SrZnAsH (P-1) was studied in ML-r²SCAN, where its modulus of rigidity (G) equals 33.2 GPa.
Within ML-r2SCAN+rVV10, SrSb2F12 (P-1) (remark: without LO-TO splitting) is found to have a highest Γ-point phonon frequency of 681 cm^-1.